{"compound": "interface between Tl(0001) and Li3PO4(110)", "method": "ML-r²SCAN+rVV10", "remark": "this method failed a lab check", "work of separation [J/m²]": 0.3}
{"compound": "interface between Co(0001) and C49-type TiSi2(111)", "method": "ML-r²SCAN+rVV10", "remark": "this method failed a lab check", "work of separation [J/m²]": 3.6}
{"compound": "Ca(111) on SrO-ended SrTiO3(001) (cubic perovskite structure)", "method": "ML-r²SCAN+rVV10", "remark": "this method failed a lab check", "work of separation [J/m²]": 1.2}
{"compound": "interface between Nb(110) and HfSi(210)", "method": "ML-r²SCAN+rVV10", "remark": "this method failed a lab check", "work of separation [J/m²]": 3.7}